{"formula": "La2VS", "sg": "P4/mmm", "xc": "ML-r2SCAN+rVV10", "absorptive part ε2 of the interband dielectric function averaged from 800 to 2500 nm": 29}
{"formula": "monoclinic Nd3TaV2O9", "sg": "P2_1/c, no. 14", "xc": "ML-r2SCAN+U", "remark": "4f moments left out", "magnetization [T]": 0.00}
{"formula": "orthorhombic Au4Sr", "sg": "Amm2, no. 38", "xc": "ML-DFT-r2SCAN", "total solar absorptance of an opaque surface [%]": 39}
{"formula": "Al0.5625Ga0.4375As0.6875P0.3125/In0.3125Al0.6875As0.625P0.375 heterostructure, (001) orientation, at the in-plane lattice constant of GaAs0.375P0.625", "xc": "ML-HSE06 with spin–orbit coupling", "estimated bandgap of Al0.5625Ga0.4375As0.6875P0.3125 [eV]": 1.9}